Within ML-DFT-r2SCAN, the (100) surface plane of CaLa2O4 [Pnma] (from the bulk band edges) is found to have an ionisation energy of 4.27 eV.
The (11-20) surface of ZrSeS [P3m1] (from the bulk band edges) was studied in ML-r²SCAN+rVV10, where its ionisation energy equals 5.79 eV.
Within ML-r²SCAN+rVV10, the (10-1) surface plane of Sc18H16CdN14O2 [P-1] (from the bulk band edges) is found to have an ionisation energy of 4.01 eV.
The (-121) surface plane of SrCa2Pb4S7 [P1] (from the bulk band edges) was studied in ML-DFT-HSE06, where its ionisation energy equals 4.78 eV.
The (10-10) surface plane of SrBi2O(BO3)2 [P6_3/m] (from the bulk band edges) was studied in ML-DFT-r2SCAN, where its ionisation energy equals 6.03 eV.
The (112) surface of BaSr2GaO4F [I4/mcm] (from the bulk band edges) was studied in ML-DFT-HSE06, where its ionisation energy equals 4.78 eV.
Within ML-r²SCAN+U, the (001) surface of Ra3Ti4O9 [C2] (from the bulk band edges) is found to have an ionisation energy of 2.55 eV.
The (010) surface of InGa2P3 [Imm2] (from the bulk band edges) was studied in ML-r²SCAN+rVV10, where its ionisation energy equals 5.43 eV.
The (011) surface plane of Ni3(VO4)2 [P2_1/c] (from the bulk band edges) was studied in ML-r²SCAN+U, where its ionisation energy equals 7.64 eV.
Within ML-DFT-r2SCAN, the (010) surface plane of KTl3UO5 [Cm] (from the bulk band edges) is found to have an ionisation energy of 4.52 eV.
The (110) surface plane of NaLi3Nb6O11F12 [C2/c] (from the bulk band edges) was studied in ML-DFT-r2SCAN, where its ionisation energy equals 8.39 eV.
The (100) surface plane of NaLaZr2O6 [Imm2] (from the bulk band edges) was studied in ML-DFT-HSE06, where its ionisation energy equals 6.38 eV.